Machine-learning estimates, not calculations

Q: What does ML-DFT-HSE06 give for the O_i-Zn_Ga associate in wurtzite gallium(III) nitride (P6_3mc) (remark: shallow levels aren't counted)?
A: The (−3/−1) level's depth below the conduction band minimum is 0.04 eV.

Task: estimate the surrogate DFT-r2SCAN result for La migration by the interstitial mechanism in SiGe (F-43m) (ordered zinc-blende, charge +3).
Answer: migration barrier 1.75 eV

Q: What does surrogate DFT-HSE06 give for the H_i-Te_O associate in tetragonal strontium titanium oxide (I4/mcm)?
A: The pair binding energy for Fermi level at the host's own trapped hole's level (> 0 is attractive) is 0.02 eV.

Q: What does ML-predicted DFT-HSE06 give for the Zn_Zr-Br_O associate in zircon (ZrSiO4)?
A: The pair binding energy for (Br_O-Zn_Zr)⁰ formed from Br_O⁺¹ + Zn_Zr⁻¹ (> 0 is attractive) is 1.69 eV.

Task: estimate the ML-estimated DFT-HSE06 result for Ag on Ga's site next to Al on Ga's site in InGaZnO4 (P2/m) (an ordered alloy).
Answer: pair binding energy for (Ag_Ga-Al_Ga)⁺¹ formed from Ag_Ga⁺¹ + Al_Ga⁰ (> 0 is attractive) 0.12 eV

Task: estimate the ML-predicted DFT-HSE06 result for Be on Al's site next to Se on N's site in wurtzite AlN (P63mc).
Answer: pair binding energy for Fermi level at the valence band maximum (> 0 is attractive) 2.26 eV

Q: What does ML-estimated DFT-HSE06 give for Ni migration by the interstitial mechanism in C (Fd-3m) (diamond-cubic, charge +1)?
A: The migration barrier is 0.46 eV.

Task: estimate the estimated DFT-HSE06 result for the Be_Al-Be_Al associate in α-aluminium oxide (R-3c).
Answer: pair binding energy for (Be_Al-Be_Al)⁺² formed from Be_Al⁺¹ + Be_Al⁺¹ (> 0 is attractive) 0.71 eV

Task: estimate the surrogate DFT-HSE06 result for the Sr_Hf-As_Zr associate in hafnium zirconate (Pc) (long-range-ordered alloy).
Answer: pair binding energy for (As_Zr-Sr_Hf)⁻⁵ formed from As_Zr⁻³ + Sr_Hf⁻² (> 0 is attractive) -0.42 eV

Q: What does surrogate DFT-HSE06 give for As on O's site next to Ca on Hf's site in monoclinic HfO2 (P21/c) (remark: shallow levels aren't counted)?
A: The (0/+1) level relative to the valence band maximum is 2.68 eV.

Q: What does surrogate DFT-HSE06 give for Al on Si's site next to Te on N's site in β-Si3N4 (P63/m)?
A: The pair binding energy for Fermi level at the valence band maximum (> 0 is attractive) is 1.71 eV.

Q: What does ML-DFT-HSE06 give for the Si_i-Cu_i associate in diamond cubic elemental silicon?
A: The pair binding energy for (Cu_i-Si_i)⁰ formed from Cu_i⁰ + Si_i⁰ (> 0 is attractive) is 1.43 eV.